## Al0.58Ti0.3B0.12O1.65 glass
ML-r2SCAN+rVV10 results
remark: a learned potential made the glass
average bond length: 1.820 Å